Learned estimates of DFT results for real and hypothetical materials (not first-principles results).

1. Co (0001)/SrO (001): ML-r²SCAN+rVV10 (remark: this method failed a lab check) W_sep 0.99 J/m^2
2. Mo (110)/BaO-terminated BaSnO3 (001): ML-r²SCAN+rVV10 (remark: this method failed a lab check) W_sep 0.95 J/m^2
3. Ni(111) on Nb-ended NbB2(0001) (aluminium diboride structure): ML-r²SCAN+rVV10 (remark: this method failed a lab check) W_sep 5.42 J/m^2
4. Cu (001)/MgAl2O4 (001): ML-r²SCAN+rVV10 (remark: this method failed a lab check) W_sep 0.80 J/m^2